{"formula": "LaTiS3", "sg": "Pnma", "case": "neutral Ti vacancy, Ti-rich", "xc": "ML-r²SCAN", "E_form [eV]": 2.91}
{"formula": "orthorhombic OsNbO4", "sg": "Pnc2", "xc": "ML-r²SCAN", "shear modulus μ [GPa]": 85}
{"formula": "tetragonal FePdAgAu (001) surface", "sg": "P4mm", "xc": "ML-r²SCAN", "surface energy γ [J m⁻²]": 1.07}
{"formula": "Zr24Ga2Si4N9", "sg": "I4/mmm", "case": "(103) surface", "xc": "ML-r²SCAN", "work function φ [eV]": 3.40}